Surrogate-model predictions

We ran estimated HSE06 on the (Cl_As + Zr_Ga) complex in CuAu-type InGaAs2 (long-range-ordered alloy) (remark: shallow levels aren't counted) and found that its E(3+/2+) - E_VBM is 0.14 eV.
We ran ML-estimated HSE06 on the (Sc_Al + Fe_i) complex in cubic AlAs (remark: shallow levels aren't counted) and found that its E(1+/0) - E_VBM is 1.03 eV.
We ran ML-HSE06 on the (Cl_i + Cr_i) complex in w-AlN (remark: shallow levels aren't counted) and found that its E(3+/2+) - E_VBM is 1.21 eV.
When C on O's site next to Fe on Si's site in alpha-quartz SiO2 in P3221 is calculated with surrogate HSE06 (remark: shallow levels aren't counted), the E(1-/2-) - E_VBM is 6.18 eV.